Q: What does ML-r2SCAN+U and HSE06 give for Cu2NiTeO6 in I212121, #24?
A: The absolute hydrostatic piezoelectric constant d_h is 0.21 pC/N.

Q: What does ML-r²SCAN give for TlAg(NO2)2 in Fdd2?
A: The absolute hydrostatic piezoelectric constant d_h is 2.40 pC/N.

Task: estimate the ML-r²SCAN result for BaCa(TeO3)2 in P321, #150.
Answer: absolute hydrostatic piezoelectric constant d_h 0.00 pC/N

Q: What does ML-r²SCAN give for La4NS3F3 in P63mc?
A: The absolute hydrostatic piezoelectric constant d_h is 1.66 pC/N.